compound, space group, case, functional, remark, result
Mg2Ni2Cu, P4/mbm, -, ML-HSE06 hybrid DFT, -, estimated bandgap energy 0.00 eV
AlN(101̄0)/Ca₅P₃O₁₂F(0001) stack, -, -, ML-r2SCAN+rVV10 with HSE06 band edges, -, valence band offset (film relative to the substrate) 1.94 eV
"La₀.₅Bi₀.₅LuO₃/AgNb₀.₂₅Sb₀.₇₅O₃ heterojunction, strained to PrScO₃ (001)", -, -, an ML model of a dielectric-dependent hybrid + spin-orbit coupling, this method failed a lab check, valence band offset (first layer relative to the second layer) 0.55 eV
ordered GaSb₀.₅As₀.₅, Pna2₁, -, ML-r2SCAN+rVV10, -, valence-band hole effective mass 0.35 m₀
amorphous Te₀.₅₈Se₀.₂₅Au₀.₁₁Ag₀.₀₆, -, -, ML-r2SCAN+rVV10, a learned potential made the glass, formation energy relative to the pure elements 0.04 eV/atom
ordered Li₂Ta₀.₇₅Nb₀.₂₅O₃, I4̄, -, ML-r2SCAN meta-GGA, -, modulus of elasticity in shear 83 GPa
amorphous Si₀.₅₂W₀.₄₈Ox, -, -, ML-r2SCAN+rVV10, a learned potential made the glass, formation energy relative to the pure elements -2.52 eV/atom
Al(111)/TiN(100) interface, -, -, ML-r2SCAN+rVV10, this method failed a lab check, work of separation 1.27 J m-2
RaHfTe₃, C2/m, -, ML-HSE06 hybrid DFT, -, estimated bandgap energy 0.59 eV
CaMg4Rh, Immm, (015) surface, ML-r2SCAN meta-GGA, -, workfunction 3.29 eV
ordered Al₂.₂₅Ga₆.₇₅Co₃Ge, P6₃/mmc, -, ML-r2SCAN meta-GGA, -, estimated bandgap energy 0.00 eV
Sc₄Pt₃Ge, Pmmn, (021) surface plane, ML-r2SCAN meta-GGA, -, γ_surf 1.36 J m-2